Estimates, from a fitted model

Columns: ML-estimated band gap [eV]; ML-estimated formation enthalpy [eV per atom]; ML-estimated static dielectric constant; ML-estimated atomic volume Ω [Å³]; ML-estimated thermal conductivity [W/(m K)]
potassium gadolinium cadmium oxide KGdCdO<sub>3</sub> is 3.96, -2.44, 14.7, 15.95, 2.63
Dy<sub>0.08</sub>Bi<sub>2.92</sub>FeMo<sub>2</sub>O<sub>12</sub> (C2/c, #15) is 2.21, -1.72, 24.7, 13.86, 1.54
thallium titanium chloride Tl<sub>3</sub>Ti<sub>2</sub>Cl<sub>9</sub> is 2.21, -1.55, 17.2, 26.6, 0.55
Cs<sub>4</sub>HgHTe<sub>0.3</sub>Se<sub>3.7</sub>O<sub>0.5</sub> is 1.72, -0.98, 8.9, 35.4, 0.325
rubidium cesium germanide Rb<sub>0.99</sub>Cs<sub>0.01</sub>Ge is 1.44, -0.26, 11.5, 36.2, 0.67
La<sub>6</sub>Si<sub>3</sub>C<sub>5</sub>O<sub>25</sub> is 6.77, -2.95, 10.7, 12.47, 2.73
ErHW<sub>2</sub>O<sub>8</sub> is 4.22, -2.51, 12.1, 11.65, 2.57
InY<sub>4</sub>SbS<sub>9</sub> is 1.96, -1.72, 20.1, 22.4, 0.84